{"compound": "KPbCrO4", "space_group": "Pnma", "method": "ML-r²SCAN+U shifted to the HSE06 gap", "long-wavelength refractive-index anisotropy": 0.122}
{"compound": "Si18H20O4", "space_group": "P-1", "method": "ML-r²SCAN+rVV10 shifted to the HSE06 gap", "long-wavelength refractive-index anisotropy": 0.186}
{"compound": "ZnReH9", "space_group": "P63/mmc", "method": "ML-r²SCAN shifted to the HSE06 gap", "long-wavelength refractive-index anisotropy": 0.095}
{"compound": "Rb4HfTi3O10", "space_group": "P4/nmm", "method": "ML-r²SCAN shifted to the HSE06 gap", "long-wavelength refractive-index anisotropy": 0.050}
{"compound": "Si16H8F8Cl4S2", "space_group": "P-1", "method": "ML-r²SCAN+rVV10 shifted to the HSE06 gap", "long-wavelength refractive-index anisotropy": 0.31}
{"compound": "C6H10Cl2Mg2N2O2", "space_group": "C2/c", "method": "ML-r²SCAN+rVV10 shifted to the HSE06 gap", "long-wavelength refractive-index anisotropy": 0.097}
{"compound": "Mn13Fe11O32", "space_group": "P-1", "method": "ML-r²SCAN+U shifted to the HSE06 gap", "long-wavelength refractive-index anisotropy": 0.158}
{"compound": "K5IO6", "space_group": "I4/mmm", "method": "ML-r²SCAN shifted to the HSE06 gap", "long-wavelength refractive-index anisotropy": 0.0129}
{"compound": "PbOsPH6Br3", "space_group": "Pm", "method": "ML-r²SCAN+rVV10 shifted to the HSE06 gap", "long-wavelength refractive-index anisotropy": 0.096}
{"compound": "NaSbSe2", "space_group": "R-3m", "method": "ML-r²SCAN+rVV10 shifted to the HSE06 gap", "long-wavelength refractive-index anisotropy": 0.42}
{"compound": "C12Ga11NO3", "space_group": "P-1", "method": "ML-r²SCAN+rVV10 shifted to the HSE06 gap", "long-wavelength refractive-index anisotropy": 0.34}
{"compound": "C2Cl6NI2", "space_group": "P-1", "method": "ML-r²SCAN+rVV10 shifted to the HSE06 gap", "long-wavelength refractive-index anisotropy": 0.72}
{"compound": "EuPSe3", "space_group": "P21/c", "method": "ML-r²SCAN+rVV10 shifted to the HSE06 gap", "long-wavelength refractive-index anisotropy": 0.088}
{"compound": "W3Se2S2O2", "space_group": "P3m1", "method": "ML-r²SCAN+rVV10 shifted to the HSE06 gap", "long-wavelength refractive-index anisotropy": 0.71}
{"compound": "palmierite (potassium lead sulfate)", "method": "ML-r²SCAN shifted to the HSE06 gap", "long-wavelength refractive-index anisotropy": 0.0065}
{"compound": "C11H12La3PO2", "space_group": "P21", "method": "ML-r²SCAN+rVV10 shifted to the HSE06 gap", "long-wavelength refractive-index anisotropy": 0.125}
{"compound": "KYb(GaH4)4", "space_group": "C2/c", "method": "ML-r²SCAN shifted to the HSE06 gap", "long-wavelength refractive-index anisotropy": 0.0188}
{"compound": "Nb2SiGeTe20Mo2", "space_group": "P21212", "method": "ML-r²SCAN+rVV10 shifted to the HSE06 gap", "long-wavelength refractive-index anisotropy": 0.67}
{"compound": "K2Zn2Ge2Te3S3", "space_group": "C2/m", "method": "ML-r²SCAN+rVV10 shifted to the HSE06 gap", "long-wavelength refractive-index anisotropy": 0.30}
{"compound": "Li2PbNpCl8", "space_group": "P-1", "method": "ML-r²SCAN+rVV10 shifted to the HSE06 gap", "long-wavelength refractive-index anisotropy": 0.072}
{"compound": "CsPaH2Br8", "space_group": "P-1", "method": "ML-r²SCAN+rVV10 shifted to the HSE06 gap", "long-wavelength refractive-index anisotropy": 0.059}
{"compound": "CsTlCaCl6", "space_group": "P312", "method": "ML-r²SCAN+rVV10 shifted to the HSE06 gap", "long-wavelength refractive-index anisotropy": 0.0106}
{"compound": "CaGeAs2", "space_group": "I-42d", "method": "ML-r²SCAN shifted to the HSE06 gap", "long-wavelength refractive-index anisotropy": 0.197}
{"compound": "C12H18Cl4N4Mn", "space_group": "P-1", "method": "ML-r²SCAN+rVV10 shifted to the HSE06 gap", "long-wavelength refractive-index anisotropy": 0.172}